Rough figures, taken from calculations and perturbed at random

Q: What does approximate HSE06 hybrid DFT give for a complex of Ti incorporated on the Hf sublattice and In incorporated on the Hf sublattice (Ti_Hf–In_Hf) in baddeleyite-type HfO2?
A: The binding energy for In_Hf× + Ti_Hf× -> (In_Hf–Ti_Hf)× (isolated defects minus complex) is 0.01 eV.